Properties predicted by machine learning for known or invented materials.

Ti12VCr3C16 (P4/nmm)
functional: ML-r2SCAN
formation energy E_f calculated with spin–orbit coupling (SOC): -0.8 eV atom⁻¹

monoclinic Rh8Pd2Sn (C2/m)
functional: ML-r2SCAN
mean imaginary part of the interband dielectric function from 800 to 2500 nm: 97

trigonal Sb2Te(0001)/rhombohedral RbLaS2(0001)
functional: ML-r2SCAN+rVV10 with HSE06 band edges
remark: this method failed a lab check
p-SBH: 0.3 eV

orthorhombic K3GdSi3O8(OH)2 (Pnma)
functional: ML-r2SCAN shifted to the HSE06 gap
coefficient of direct absorption for 589 nm light: 0 per μm